Predictions of a model fitted to DFT for known or invented materials.

We ran an ML model of a dielectric-dependent hybrid with spin–orbit coupling on Ba0.5Pb0.5ZrO3/LaInO3 on Ba0.5Sr0.5Hf0.25Sn0.75O3(001) (remark: this method failed a lab check) and found that its conduction band offset (second layer relative to the first layer) is 0.25 eV.
When the junction between β-(AlxGa1−x)2O3 (x = 0.25) and β-Al0.5In0.25Ga1.25O3 on a (010) β-Al0.5Ga1.5O3 substrate is calculated with an ML model of a dielectric-dependent hybrid with spin–orbit coupling (remark: this method failed a lab check), the conduction band offset (second layer relative to the first layer) is -0.30 eV.
When Ba0.5Sr0.5Ti0.5Ge0.5O3/KTaO3 on BiGaO3(001) is calculated with an ML model of a dielectric-dependent hybrid with spin–orbit coupling (remark: this method failed a lab check), the conduction band offset (second layer relative to the first layer) is -1.14 eV.
When the junction between β-(AlxGa1−x)2O3 (x = 0.625) and β-(AlxGa1−x)2O3 (x = 0.75) on a (001) β-Ga2O3 substrate is calculated with an ML model of a dielectric-dependent hybrid with spin–orbit coupling (remark: this method failed a lab check), the conduction band offset (second layer relative to the first layer) is 0.16 eV.
When the junction between SrTiO3 and LaGaxSc1−xO3 (x = 0.25) on a (001) SrTiO3 substrate is calculated with an ML model of a dielectric-dependent hybrid with spin–orbit coupling (remark: this method failed a lab check), the conduction band offset (second layer relative to the first layer) is 2.78 eV.
We ran an ML model of a dielectric-dependent hybrid with spin–orbit coupling on the junction between KxAg1−xTaO3 (x = 0.5) and K0.5Na0.5Ta0.75Nb0.25O3 on a (001) K0.5Ag0.5TaO3 substrate (remark: this method failed a lab check) and found that its conduction band offset (second layer relative to the first layer) is -0.20 eV.
We ran an ML model of a dielectric-dependent hybrid with spin–orbit coupling on the junction between Ba0.5Pb0.5Zr0.25Hf0.75O3 and SrZrO3 on a (001) KTaO3 substrate (remark: this method failed a lab check) and found that its conduction band offset (second layer relative to the first layer) is 1.10 eV.
We ran an ML model of a dielectric-dependent hybrid with spin–orbit coupling on the junction between β-Sc2O3 and β-Al0.5In0.25Ga1.25O3 on a (010) β-Al0.5Ga1.5O3 substrate (remark: this method failed a lab check) and found that its conduction band offset (second layer relative to the first layer) is -1.12 eV.
When the junction between β-AlxIn1−xGaO3 (x = 0.5) and β-Al1.5In0.25Ga0.25O3 on a (−201) β-Al0.75Ga1.25O3 substrate is calculated with an ML model of a dielectric-dependent hybrid with spin–orbit coupling (remark: this method failed a lab check), the conduction band offset (second layer relative to the first layer) is 0.96 eV.
We ran an ML model of a dielectric-dependent hybrid with spin–orbit coupling on the junction between CaSnO3 and LaLuO3 on a (001) Ba0.5Pb0.5Zr0.5Sn0.5O3 substrate (remark: this method failed a lab check) and found that its conduction band offset (second layer relative to the first layer) is 3.28 eV.
We ran an ML model of a dielectric-dependent hybrid with spin–orbit coupling on the junction between SrSnO3 and LaAlxLu1−xO3 (x = 0.25) on a (001) KNbO3 substrate (remark: this method failed a lab check) and found that its conduction band offset (second layer relative to the first layer) is 3.12 eV.
When YScO3/SrHf0.75Sn0.25O3 on BaHf0.25Ge0.75O3(001) is calculated with an ML model of a dielectric-dependent hybrid with spin–orbit coupling (remark: this method failed a lab check), the conduction band offset (second layer relative to the first layer) is -0.46 eV.